Crystal & Symmetry & Theory & K$_0$ [GPa] \\
\hline
ordered Ta$_{0.5}$Nb$_{0.5}$V$_2$Si & R$\bar{3}$m & ML-r2SCAN & 197 \\